Estimated by a model fitted to DFT

Task: estimate the ML-estimated r²SCAN+rVV10 result for ScB<sub>2</sub>(10-11)/ZrS<sub>3</sub>(001) (remark: this method failed a lab check: work of separation).
Answer: work of separation W<sub>sep</sub> 1.83 J/m2

Q: What does ML-estimated r²SCAN+rVV10 give for Ti(10-10)/In<sub>6</sub>S<sub>7</sub>(001) (remark: this method failed a lab check: work of separation)?
A: The work of separation W<sub>sep</sub> is 3.45 J/m2.

Q: What does ML-estimated r²SCAN+rVV10 give for hexagonal NbN(10-10)/ThNiSn(100) (remark: this method failed a lab check: work of separation)?
A: The work of separation W<sub>sep</sub> is 2.32 J/m2.

Task: estimate the ML-estimated r²SCAN+rVV10 result for W<sub>2</sub>B(101)/Al(100).
Answer: work of separation W<sub>sep</sub> 4.3 J/m2

Task: estimate the ML-estimated r²SCAN+rVV10 result for Ti<sub>2</sub>InN(0001)/AlP(110) (remark: this method failed a lab check: work of separation).
Answer: work of separation W<sub>sep</sub> 3.06 J/m2

Task: estimate the ML-estimated r²SCAN+rVV10 result for Bi(0001)/CuGaS<sub>2</sub>(110) (remark: this method failed a lab check: work of separation).
Answer: work of separation W<sub>sep</sub> 0.38 J/m2

Q: What does ML-estimated r²SCAN+rVV10 give for F-43m GaN(110) on Fm-3m CaF2(111)?
A: The work of separation W<sub>sep</sub> is 0.99 J/m2.

Q: What does ML-estimated r²SCAN+rVV10 give for Pt<sub>3</sub>Ge<sub>2</sub>(101)/ZnAs(100) (remark: this method failed a lab check: work of separation)?
A: The work of separation W<sub>sep</sub> is 1.37 J/m2.

Q: What does ML-estimated r²SCAN+rVV10 give for Nb(111)/CuAu<sub>3</sub>(110)?
A: The work of separation W<sub>sep</sub> is 4.18 J/m2.

Q: What does ML-estimated r²SCAN+rVV10 give for Imma BaAg2(011) on Cmcm CaAg(111)?
A: The work of separation W<sub>sep</sub> is 1.11 J/m2.

Task: estimate the ML-estimated r²SCAN+rVV10 result for YMg(100)/ZrB<sub>12</sub>(100).
Answer: work of separation W<sub>sep</sub> 3.89 J/m2

Task: estimate the ML-estimated r²SCAN+rVV10 result for Fd-3m YNi2(110) on R-3m CuCrO2(1-102) (remark: this method failed a lab check: work of separation).
Answer: work of separation W<sub>sep</sub> 2.17 J/m2